Predictions of a model fitted to DFT for possibly hypothetical materials (not calculations):

With ML-r2SCAN meta-GGA, we obtain for Ce2YN3 (space group Immm, orthorhombic) an incompressibility of 147 GPa.
Calculations on Tb2ZrSe5 (space group Pnma, orthorhombic) with ML-r2SCAN meta-GGA yield an electron effective mass m* of 0.78 m₀.
Calculations on Sn on Bi's site in BiOCl (space group P4/nmm) with ML-r2SCAN+rVV10 with HSE06 band edges (remark: further charges may be stable) yield a (0/+) CTL above the VBM of 1.91 eV.
Calculations on PtPd4As3 (space group Pnma, orthorhombic) with ML-r2SCAN meta-GGA yield an incompressibility of 147 GPa.
With ML-r2SCAN meta-GGA, we obtain for Zr2Ge2SbTe (space group P4/nmm, tetragonal) (remark: without LO-TO splitting) a highest-frequency Γ mode without LO–TO splitting of 240 cm^-1.
With ML-r2SCAN+rVV10 with HSE06 band edges, we obtain for the Sb(0001)/SnSe monolayer contact (remark: this method failed a lab check) a ΦBn of 0.89 eV.
Calculations on Cr-doped Pt at 450 K with ML-r2SCAN meta-GGA yield a free energy of grain boundary segregation of 0.06 eV.
Calculations on BaLaBS4 (space group P2_1/m, monoclinic) with ML-r2SCAN meta-GGA yield an electron effective mass m* of 0.98 m₀.